Q: What does ML-r2SCAN with HSE06 band edges give for the VPt$_{2}$/4H-SiC(0001) interface (remark: this method failed a lab check)?
A: The electron barrier is 1.8 eV.

Q: What does ML-r2SCAN with HSE06 band edges give for the TiCu$_{2}$Al/AlGaAs$_{2}$(110) interface (remark: this method failed a lab check)?
A: The electron barrier is 0.7 eV.

Q: What does ML-r2SCAN with HSE06 band edges give for the V$_{3}$Rh/SiGe(001) interface (remark: this method failed a lab check)?
A: The electron barrier is 0.7 eV.

Task: estimate the ML-r2SCAN with HSE06 band edges result for the LaZn$_{4}$/H-terminated diamond(111) interface (remark: this method failed a lab check).
Answer: electron barrier 4.1 eV